formula  symmetry  case  method  remark  result
TaPt3 on ZnTe(110)  -  -  ML-r²SCAN  -  interface energy E$_{int}$ 1.2 J/m²
amorphous Ge14As10S76  -  -  ML-r2SCAN+rVV10  a learned potential made the glass  E 12 GPa
interface of SrSnO$_{3}$ with Pb$_{0.5}$Ba$_{0.5}$TiO$_{3}$ grown on Ba$_{0.5}$Pb$_{0.5}$TiO$_{3}$(001)  -  -  an ML model of a dielectric-dependent hybrid + SOC  this method failed a lab check  valence band offset of SrSnO$_{3}$ with respect to Ba$_{0.5}$Pb$_{0.5}$TiO$_{3}$ -1.6 eV
Na$_{2}$PdO(100) surface  Cmcm  -  ML-GGA-PBEsol  -  γ$_{surf}$ 0.4 J/m²
Hf$_{2}$Ti$_{3}$Sb$_{5}$Pt$_{5}$  P3m1  -  ML-r²SCAN  -  bulk elastic modulus 134 GPa
Y$_{3}$NbAl$_{6}$CrW$_{3}$O$_{23}$  R3  -  ML-r2SCAN+U  -  valence-band hole effective mass 10 m0
Sr$_{6}$Pd$_{2}$O(100) surface  P2$_{1}$/c  -  ML-r²SCAN  -  H adsorption energy (r2SCAN) -0.8 eV
Mg8ZnN6  P63/mcm  V on Mg's site  an ML model of the study of a defect (r2SCAN, against HSE06's band edges)  further charges may be stable  defect formation enthalpy at mid-gap E$_{F}$ under the growth conditions most favourable to the defect 1.3 eV
W$_{2}$B contact to O-terminated diamond (110)  -  -  ML-r2SCAN with HSE06 band edges  this method failed a lab check  electron injection barrier 3.1 eV
Sc$_{2}$GaO$_{4}$  C2/m  -  ML-r²SCAN  -  α$_{V}$/3 at 300 K 7 ppm/°C
CaFeOSe  Fdd2  Mn substitutional on Ca (Mn$_{Ca}$)  an ML model of the study of a defect (r2SCAN, against HSE06's band edges)  further charges may be stable  defect formation enthalpy at mid-gap E$_{F}$ under the growth conditions most favourable to the defect 0.9 eV
PtGa$_{2}$ contact to In$_{2}$AsP (001)  -  -  ML-r²SCAN  -  interface energy E$_{int}$ 0.8 J/m²
ScHf$_{2}$C$_{2}$  Fddd  -  ML-r²SCAN  -  bulk elastic modulus 158 GPa
Zr$_{5}$In$_{6}$H$_{2}$C$_{5}$  P3m1  -  ML-r²SCAN  -  estimated energy band gap 0.0 eV
Mg$_{2}$Be$_{17}$(0001) surface  R$\bar{3}$m  -  an ML model of the study of adsorption in HSE06+D4 (starting from r2SCAN's structures)  -  O adsorption energy (HSE06+D4) -2.4 eV
amorphous Si$_{0.6}$P$_{0.23}$Mg$_{0.17}$O$_{1.945}$  -  -  ML-r²SCAN  a learned potential made the glass  DC dielectric constant 4.6